These calculated values have been blurred a little, so none is exact.

For a system consisting of a substitutional phosphorus impurity at the amorphous-Ti0.50Si0.50-on-Si contact (sample 17, atomic plane 2, Si site 4, first shell of 3 Ti and 3 Si), the approximate r²SCAN (VASP, relaxed) segregation energy from the bulk is -0.39 eV.
Property: segregation energy from the bulk; system: a-Zr0.50Si0.50/Si (contact sample 1, dopant: As_Si, plane 4, site 1, NN: 4 Si); approximate HSE06+SOC value: -0.67 eV.
Next is a-Ti0.50Si0.50/Si contact sample 6 with interstitial P in the film (site 3, neighbors: 1 Ti, 4 Si), where approximate HSE06+SOC puts the segregation energy from the bulk at about -0.23 eV.
We report the approximate r²SCAN (VASP, relaxed, k points: 6) segregation energy from the bulk for gallium replacing silicon at site 1 (surrounded by 2 Ge and 2 Si) in atomic layer 1 of sample 11 of an amorphous Ti0.50(Si,Ge)0.50 contact on Si0.5Ge0.5 as about -0.3 eV.
Checked the approximate r²SCAN (VASP, unrelaxed, k points: 3) segregation energy from the bulk for a-Ti0.50Si0.50/Si (wide contact sample 5, dopant: As_Si, plane 4, site 1, NN: 4 Si) and got -0.2 eV.
The segregation energy from the bulk for phosphorus replacing silicon at site 1 (surrounded by 2 Ge and 2 Si) in atomic layer 4 of sample 1 of an amorphous Ti0.62(Si,Ge)0.38 contact on Si0.5Ge0.5, according to approximate HSE06+SOC, is about -1.1 eV.
